Estimates, from a fitted model

ML-estimated band gap [eV]:
CsSn0.79Ge0.21Br3 (No. 221) 1.9
Ag1.7Cs0.3TeO3 2.9
YAg0.97Cu0.03Te2 1.2
CdSe0.74S0.26 1.9
RbP0.95Ta0.05BaO4 6.5
GaSiAgS4 3.4
In2Zn9Al6Gd3P17 1.4
Y3DyS6 2.3
Zn7O4 1.9
K3Ta2DyS11 2.2
Si0.61Ga0.39 0.9
TiNa2SeO6 3.3
NaBi0.7La0.3Se2O6 (P21/c) 3.7
H42Bi2I9N3O18 2.6
Ti2CaO5 3.3
Rb3BiSe3 1.8
CuIn0.92Ga0.08S2 1.5
Cd0.92Be0.08Te 1.7
Cu2MnGeTe4 0.9
K3Ba9AsIr6O25 0.56
Sn32S21Rh6 0.76
CuCr2Sb6Br2O12 1.7
Cs0.8K0.2ScSe2O6 5.1
Eu0.1Lu0.9PO4 8.0